# A fitted model's guesses for known or invented materials (not calculations)

[ML-r2SCAN with HSE06 band edges] Tl on β-Ga2O3(010) (remark: this method failed a lab check): electron barrier = 0.9 eV
[ML-r2SCAN with HSE06 band edges] niobium monoboride/aluminum nitride (0001) metal-semiconductor junction (remark: this method failed a lab check): electron barrier = 2.8 eV
[ML-r2SCAN with HSE06 band edges] MgIr2/silicon (100) metal-semiconductor junction, with interfacial La (remark: this method failed a lab check): electron barrier = 0.5 eV
[ML-r2SCAN with HSE06 band edges] V on β-Ga2O3(-201) (remark: this method failed a lab check): electron barrier = -0.3 eV
[ML-r2SCAN with HSE06 band edges] dimolybdenum nitride/gallium nitride (000-1) metal-semiconductor junction (remark: this method failed a lab check): electron barrier = 1.4 eV
[ML-r2SCAN with HSE06 band edges] V3Rh/silicon (100) metal-semiconductor junction (remark: this method failed a lab check): electron barrier = 0.5 eV
[ML-r2SCAN with HSE06 band edges] ErS on 6H-SiC(0001) (remark: this method failed a lab check; 4f levels left out): electron barrier = 1.2 eV
[ML-r2SCAN with HSE06 band edges] Ti3Cu4/InAlAs2 (001) metal-semiconductor junction (remark: this method failed a lab check): electron barrier = 0.4 eV
[ML-r2SCAN with HSE06 band edges] Ca5Sb3 on AlGaN2(10-10) (remark: this method failed a lab check): electron barrier = 1.7 eV
[ML-r2SCAN with HSE06 band edges] Hf2Pd/silicon (111) metal-semiconductor junction, with interfacial Ga (remark: this method failed a lab check): electron barrier = 0.4 eV
[ML-r2SCAN with HSE06 band edges] V3Ir/InGaP2 (110) metal-semiconductor junction (remark: this method failed a lab check): electron barrier = 0.8 eV
[ML-r2SCAN with HSE06 band edges] diyttrium carbide/β-Ga2O3 (001) metal-semiconductor junction (remark: this method failed a lab check): electron barrier = -0.1 eV
[ML-r2SCAN with HSE06 band edges] GdB2 on diamond(111) (remark: this method failed a lab check; 4f levels left out): electron barrier = 4.1 eV
[ML-r2SCAN with HSE06 band edges] C49-TiSi2 on N-terminated diamond(111) (remark: this method failed a lab check): electron barrier = 1.7 eV
[ML-r2SCAN with HSE06 band edges] lanthanum dihydride/diamond (110) metal-semiconductor junction (remark: this method failed a lab check): electron barrier = 4.1 eV
[ML-r2SCAN with HSE06 band edges] Ta3Sn/N-terminated diamond (110) metal-semiconductor junction (remark: this method failed a lab check): electron barrier = 2.7 eV
[ML-r2SCAN with HSE06 band edges] GdSi2 on AlGaN2(10-10) (remark: this method failed a lab check; 4f levels left out): electron barrier = 1.6 eV
[ML-r2SCAN with HSE06 band edges] Ir2Si/indium phosphide (100) metal-semiconductor junction (remark: this method failed a lab check): electron barrier = 0.4 eV
[ML-r2SCAN with HSE06 band edges] ErAu2 on AlGaN2(10-10) (remark: this method failed a lab check; 4f levels left out): electron barrier = 1.7 eV
[ML-r2SCAN with HSE06 band edges] AuGa on β-Ga2O3(010) (remark: this method failed a lab check): electron barrier = 0.7 eV
[ML-r2SCAN with HSE06 band edges] Ti3Cu4/6H-SiC (0001) metal-semiconductor junction (remark: this method failed a lab check): electron barrier = 0.9 eV
[ML-r2SCAN with HSE06 band edges] TiIr3/zinc selenide (110) metal-semiconductor junction (remark: this method failed a lab check): electron barrier = 0.9 eV
[ML-r2SCAN with HSE06 band edges] pentamolybdenum trisilicide/α-Ga2O3 (11-20) metal-semiconductor junction (remark: this method failed a lab check): electron barrier = 0.4 eV
[ML-r2SCAN with HSE06 band edges] niobium/Cd2SeTe (110) metal-semiconductor junction (remark: this method failed a lab check): electron barrier = -0.3 eV